Machine-learned estimates follow: all values approximate what the named method would give, and none is a calculation or measurement. Some random noise has been added.

If you need the binding energy of the complex (positive = bound) for neutral defects for lithium in an interstitial position paired with ruthenium in an interstitial position in rutile titania (P42/mnm), ML-hybrid DFT (HSE06) gives 0.49 eV.
The predicted E_bind for neutral pair from neutral constituents (positive means attraction) for the nickel–chlorine complex (Ni_i–Cl_F) in cubic CaF2, using ML-hybrid DFT (HSE06), is 0.3 eV.
Within ML-hybrid DFT (HSE06), the binding energy for neutral defects (energy released on pairing) for a Bi–Zn defect pair (Bi_O–Zn_i) in rutile TiO2 comes to 0.8 eV.
The entry for a Zn–Sc defect pair (Zn_Si–Sc_Si) in zircon-type ZrSiO4 records the ML-hybrid DFT (HSE06) binding energy (positive if they attract) (between neutral defects) as -0.1 eV.
Our ML-hybrid DFT (HSE06) estimate of the pairing energy (neutral pair from neutral constituents, energy cost of separating the pair) for a vacancy of Si next to Cd on Si's site in α-quartz SiO2 (P3221) is 2.9 eV.
The ML-hybrid DFT (HSE06) number for the pairing energy for neutral defects (energy released on pairing) of the Cl_{N}–Pt_{Al} center in wurtzite aluminum nitride is about 2.5 eV.
ML-hybrid DFT (HSE06) binding energy (positive if they attract) (between neutral defects) for Hf on Y's site next to interstitial S in cubic Y2O3 (Ia-3): 4.2 eV.
[ML-hybrid DFT (HSE06)] The binding energy (positive if they attract) (between neutral defects) for a Te substitutional on Se adjacent to a Na substitutional on W (Te_Se–Na_W) in 2H-WSe2 is 0.5 eV.
